Machine-learning estimates, not calculations

Formula, Symmetry, Case, Theory, Remark, (2-/3-) thermodynamic transition level above the valence band edge [eV]
monoclinic HfO2, P21/c, "interstitial N next to interstitial vanadium (V, which isn't a vacancy)", ML-estimated hybrid DFT (HSE06), shallow levels aren't counted, 4.95